GaFeCoBO₆ (Pmc2₁, orthorhombic) by ML-r²SCAN+U shifted to the HSE06 gap => long-wavelength refractive index 2.11
Tl₂Cu₂PaSe₄ (C2/m, monoclinic) by ML-r²SCAN+rVV10 shifted to the HSE06 gap => long-wavelength refractive index 2.85
Na3Cr3SnO8 (R-3m) by ML-r²SCAN+U shifted to the HSE06 gap => long-wavelength refractive index 1.89
BaZrTa₂O₈ (P3̄m1, trigonal) by ML-r²SCAN shifted to the HSE06 gap => long-wavelength refractive index 1.82